La2BeZrGeB (#186)
functional: ML-DFT (r2SCAN)
E_coh: 5.03 eV atom⁻¹